Learned estimates of DFT results for materials that may not exist (not simulated directly)

Ca2Rh4ZnSn3 (P-4m2) by ML-r²SCAN => formation energy with SOC -0.62 eV atom⁻¹